Learned estimates of DFT results for possibly hypothetical materials (not first-principles results).

When the junction between NaTaO₃ and SrSnO₃ on a (001) PbHfO₃ substrate is calculated with an ML model of a dielectric-dependent hybrid + SOC (remark: this method failed a lab check), the electron barrier from the first layer into the second is -0.36 eV.
We ran an ML model of a dielectric-dependent hybrid + SOC on the junction between SrHf₀.₂₅Sn₀.₇₅O₃ and LaScO₃ on a (001) Ba₀.₅Pb₀.₅ZrO₃ substrate (remark: this method failed a lab check) and found that its electron barrier from the first layer into the second is 1.59 eV.
We ran an ML model of a dielectric-dependent hybrid + SOC on the junction between NaTa₀.₂₅Nb₀.₇₅O₃ and KTaO₃ on a (001) Sr₀.₅Pb₀.₅TiO₃ substrate (remark: this method failed a lab check) and found that its electron barrier from the first layer into the second is 0.20 eV.
We ran an ML model of a dielectric-dependent hybrid + SOC on β-Al0.25In0.25Ga1.5O3/β-In0.25Ga1.75O3 on β-Al1.25In0.25Ga0.5O3(−201) (remark: this method failed a lab check) and found that its electron barrier from the first layer into the second is -0.15 eV.
When SrZr0.5Ti0.5O3/PbZr0.25Sn0.75O3 on NaTaO3(001) is calculated with an ML model of a dielectric-dependent hybrid + SOC (remark: this method failed a lab check), the electron barrier from the first layer into the second is -0.49 eV.
When the junction between β-Al₀.₂₅Ga₁.₇₅O₃ and β-Ga₂O₃ on a (010) β-Al₁.₅Ga₀.₅O₃ substrate is calculated with an ML model of a dielectric-dependent hybrid + SOC (remark: this method failed a lab check), the electron barrier from the first layer into the second is -0.28 eV.
When the junction between Ba₀.₅Sr₀.₅Hf₀.₅Sn₀.₅O₃ and Ba₀.₅Sr₀.₅ZrO₃ on a (001) SrTiO₃ substrate is calculated with an ML model of a dielectric-dependent hybrid + SOC (remark: this method failed a lab check), the electron barrier from the first layer into the second is -1.21 eV.
When the junction between CaZrO₃ and LaAlO₃ on a (001) BaTiO₃ substrate is calculated with an ML model of a dielectric-dependent hybrid + SOC (remark: this method failed a lab check), the electron barrier from the first layer into the second is -0.41 eV.
We ran an ML model of a dielectric-dependent hybrid + SOC on the junction between PbHf₀.₅Ge₀.₅O₃ and LaScO₃ on a (001) LSAT substrate (remark: this method failed a lab check) and found that its electron barrier from the first layer into the second is 2.33 eV.
We ran an ML model of a dielectric-dependent hybrid + SOC on the junction between BiAl₀.₇₅Lu₀.₂₅O₃ and AgNbO₃ on a (001) SrTiO₃ substrate (remark: this method failed a lab check) and found that its electron barrier from the first layer into the second is -0.71 eV.
When the junction between SrHfO₃ and PbHfO₃ on a (001) LaScO₃ substrate is calculated with an ML model of a dielectric-dependent hybrid + SOC (remark: this method failed a lab check), the electron barrier from the first layer into the second is -1.75 eV.
When PbTiO3/Ba0.5Pb0.5TiO3 on NdGaO3(001) is calculated with an ML model of a dielectric-dependent hybrid + SOC (remark: this method failed a lab check), the electron barrier from the first layer into the second is -0.08 eV.
We ran an ML model of a dielectric-dependent hybrid + SOC on the junction between β-Al₀.₇₅In₀.₂₅GaO₃ and β-Al₁.₂₅In₀.₂₅Ga₀.₅O₃ on a (2̄01) β-AlIn₀.₂₅Ga₀.₇₅O₃ substrate (remark: this method failed a lab check) and found that its electron barrier from the first layer into the second is 0.26 eV.
We ran an ML model of a dielectric-dependent hybrid + SOC on the junction between β-Al₀.₅In₀.₂₅Ga₁.₂₅O₃ and β-In₀.₅Ga₁.₅O₃ on a (001) β-Al₀.₇₅Ga₁.₂₅O₃ substrate (remark: this method failed a lab check) and found that its electron barrier from the first layer into the second is -0.58 eV.
We ran an ML model of a dielectric-dependent hybrid + SOC on β-Al0.25Ga1.75O3/β-Al0.5In0.5GaO3 on β-Ga2O3(−201) (remark: this method failed a lab check) and found that its electron barrier from the first layer into the second is -0.07 eV.
When the junction between Ba₀.₅Pb₀.₅Hf₀.₅Ti₀.₅O₃ and SrHfO₃ on a (001) BiIn₀.₇₅Lu₀.₂₅O₃ substrate is calculated with an ML model of a dielectric-dependent hybrid + SOC (remark: this method failed a lab check), the electron barrier from the first layer into the second is 1.84 eV.
When the junction between BiScO₃ and PbHfO₃ on a (001) PbSnO₃ substrate is calculated with an ML model of a dielectric-dependent hybrid + SOC (remark: this method failed a lab check), the electron barrier from the first layer into the second is 0.14 eV.
We ran an ML model of a dielectric-dependent hybrid + SOC on the junction between BiInO₃ and PbSnO₃ on a (001) BaTiO₃ substrate (remark: this method failed a lab check) and found that its electron barrier from the first layer into the second is -0.64 eV.
When the junction between β-Al₁.₂₅In₀.₅Ga₀.₂₅O₃ and β-Al₁.₅Ga₀.₅O₃ on a (2̄01) β-Al₀.₂₅Ga₁.₇₅O₃ substrate is calculated with an ML model of a dielectric-dependent hybrid + SOC (remark: this method failed a lab check), the electron barrier from the first layer into the second is 0.64 eV.
We ran an ML model of a dielectric-dependent hybrid + SOC on the junction between CaZrO₃ and PbTiO₃ on a (001) Ba₀.₅Pb₀.₅TiO₃ substrate (remark: this method failed a lab check) and found that its electron barrier from the first layer into the second is -2.26 eV.
When La0.5Y0.5ScO3/SrSnO3 on SrZr0.5Hf0.5O3(001) is calculated with an ML model of a dielectric-dependent hybrid + SOC (remark: this method failed a lab check), the electron barrier from the first layer into the second is -2.70 eV.
When the junction between SrHfO₃ and LaAl₀.₅Sc₀.₅O₃ on a (001) SrSn₀.₅Ti₀.₅O₃ substrate is calculated with an ML model of a dielectric-dependent hybrid + SOC (remark: this method failed a lab check), the electron barrier from the first layer into the second is 0.37 eV.
When the junction between LaAl₀.₇₅Ga₀.₂₅O₃ and Ba₀.₅Pb₀.₅TiO₃ on a (001) KNbO₃ substrate is calculated with an ML model of a dielectric-dependent hybrid + SOC (remark: this method failed a lab check), the electron barrier from the first layer into the second is -2.16 eV.
When Ba0.5Pb0.5TiO3/AgNbO3 on BaSnO3(001) is calculated with an ML model of a dielectric-dependent hybrid + SOC (remark: this method failed a lab check), the electron barrier from the first layer into the second is -0.32 eV.
When the junction between BaHf₀.₇₅Ti₀.₂₅O₃ and Ba₀.₅Pb₀.₅ZrO₃ on a (001) LaSc₀.₂₅In₀.₇₅O₃ substrate is calculated with an ML model of a dielectric-dependent hybrid + SOC (remark: this method failed a lab check), the electron barrier from the first layer into the second is 0.56 eV.
When β-Ga2O3/β-AlIn0.25Ga0.75O3 on β-Al0.75In0.5Ga0.75O3(001) is calculated with an ML model of a dielectric-dependent hybrid + SOC (remark: this method failed a lab check), the electron barrier from the first layer into the second is 0.53 eV.
When the junction between Ba₀.₅Ca₀.₅SnO₃ and BaZrO₃ on a (001) Ba₀.₅Pb₀.₅ZrO₃ substrate is calculated with an ML model of a dielectric-dependent hybrid + SOC (remark: this method failed a lab check), the electron barrier from the first layer into the second is 2.01 eV.
We ran an ML model of a dielectric-dependent hybrid + SOC on SrHf0.25Sn0.75O3/SrSnO3 on Sr0.5Pb0.5ZrO3(001) (remark: this method failed a lab check) and found that its electron barrier from the first layer into the second is -1.13 eV.
We ran an ML model of a dielectric-dependent hybrid + SOC on the junction between YAl₀.₂₅Lu₀.₇₅O₃ and SrZr₀.₅Sn₀.₅O₃ on a (001) NdGaO₃ substrate (remark: this method failed a lab check) and found that its electron barrier from the first layer into the second is -0.57 eV.
When the junction between BaHf₀.₂₅Sn₀.₇₅O₃ and La₀.₅Bi₀.₅YO₃ on a (001) CaSnO₃ substrate is calculated with an ML model of a dielectric-dependent hybrid + SOC (remark: this method failed a lab check), the electron barrier from the first layer into the second is 0.83 eV.
When the junction between SrZr₀.₇₅Ge₀.₂₅O₃ and SrSnO₃ on a (001) LaScO₃ substrate is calculated with an ML model of a dielectric-dependent hybrid + SOC (remark: this method failed a lab check), the electron barrier from the first layer into the second is -2.02 eV.
When CaHfO3/La0.5Bi0.5In0.5Y0.5O3 on Ba0.5Sr0.5Zr0.75Sn0.25O3(001) is calculated with an ML model of a dielectric-dependent hybrid + SOC (remark: this method failed a lab check), the electron barrier from the first layer into the second is -1.24 eV.